Estimates for ideal, clean interfaces

Task: estimate the ML-predicted r²SCAN+rVV10 result for a hexagonal VB2(10-11)/CaCu5-type YCo5(10-10) junction.
Answer: W_sep 3.97 J m⁻²

Task: estimate the ML-predicted r²SCAN+rVV10 result for a face-centered cubic Ag(110)/cubic VH2(110) junction.
Answer: W_sep 2.23 J m⁻²

Q: What does ML-predicted r²SCAN+rVV10 give for Sn(100) in contact with Ca-terminated CaZrO3(010) (remark: this method failed a lab check: a work of adhesion's change between two substrates)?
A: The W_sep is 0.69 J m⁻².

Q: What does ML-predicted r²SCAN+rVV10 give for Pnma NiSi(111) on P6/mmm TaB2(10-12)?
A: The W_sep is 3.96 J m⁻².

Task: estimate the ML-predicted r²SCAN+rVV10 result for a rhombohedral RbSmSe2(0001)/hexagonal BeO(10-10) junction.
Answer: W_sep 0.26 J m⁻²

Q: What does ML-predicted r²SCAN+rVV10 give for Be(0001) on Ti-ended Ti5Si3(0001) (Mn5Si3 structure) (remark: this method has passed no lab check, and failed one on pairs that react)?
A: The W_sep is 3.1 J m⁻².

Q: What does ML-predicted r²SCAN+rVV10 give for Cu3Au(111) in contact with Al-terminated LiAlO2(101) (remark: this method failed a lab check: a work of adhesion's change between two substrates)?
A: The W_sep is 1.15 J m⁻².

Task: estimate the ML-predicted r²SCAN+rVV10 result for a body-centered cubic Li(111)/cubic BaF2(111) junction (remark: this method failed a lab check: work of separation).
Answer: W_sep 0.7 J m⁻²

Q: What does ML-predicted r²SCAN+rVV10 give for a rhombohedral SrSn2As2(0001)/rhombohedral Bi2Se3(0001) junction (remark: this method failed a lab check: work of separation)?
A: The W_sep is 0.42 J m⁻².

Q: What does ML-predicted r²SCAN+rVV10 give for P6/mmm YB2(11-20) on I41md NbAs(103)?
A: The W_sep is 2.05 J m⁻².

Task: estimate the ML-predicted r²SCAN+rVV10 result for a delafossite PtCoO2(01-12)/bct In(101) junction.
Answer: W_sep 1.68 J m⁻²

Task: estimate the ML-predicted r²SCAN+rVV10 result for Fd-3m PrPt2(100) on Fd-3m YPt2(100).
Answer: W_sep 4.15 J m⁻²